Rough figures, taken from calculations and perturbed at random

| crystal | space group | system | method | remark | result |
|---|---|---|---|---|---|
| α-Al2O3 | - | first-neighbour pair formed by one Ca atom in place of a host Al atom and Zn occupying one Al site | approximate HSE06 | - | -1/-2 ionization level above the VBM 1.96 eV |
| diamond cubic Si | Fd-3m | vacancy of Si next to a vacancy of Si | approximate HSE06 | at or just beyond a band edge in HSE06 | +2/+1 level, VBM-referenced -0.51 eV |
| α-quartz SiO2 | - | Al_Si-B_Si complex | approximate HSE06 | the host may rearrange around Al_Si–B_Si(+1); the host may rearrange around Al_Si–B_Si(0) | transition level above valence band (+1/0) -0.19 eV |
| 4H-SiC | - | B in place of one Si atom paired with a Si vacancy | approximate HSE06 | B_Si–v_Si can rearrange into a lower defect | -2/-3 level relative to the VBM 2.85 eV |
| m-HfO2 | - | Y on Hf's site next to a vacancy of O | approximate HSE06 | at or just beyond a band edge in HSE06 | ε(-2/-3) referenced to the valence band edge 5.66 eV |
| monoclinic ZrO2 | P21/c | C on O's site next to Ti on Zr's site | approximate HSE06 | - | E(+2/-2) − E_VBM 2.98 eV |
| wurtzite GaN | - | Si on the Ga site beside substitutional C on the N sublattice | approximate HSE06 | - | ε(+1/0) − E_V 0.6 eV |
| Hf0.5Zr0.5O2 in hafnia's polar orthorhombic form, with Hf and Zr in alternate (001) planes | - | La on the Hf sublattice next to Al on the Hf sublattice | approximate HSE06 | the host may rearrange around Al_Hf–La_Hf(+2); the host may rearrange around Al_Hf–La_Hf(+1) | location of ε(+2/+1) above the valence band edge 0.75 eV |
| α-quartz GeO2 | - | nearest-neighbour configuration of one Y atom in place of a host Ge atom and the V_O defect | approximate HSE06 | a lower state of Y_Ge–v_O(+2) may be missing | transition level above valence band (+2/+1) 1.16 eV |